indium monosulfide in Ibca, (111) face, from the bulk band edges by ML-HSE06 hybrid DFT → valence band maximum below the vacuum level 5.81 eV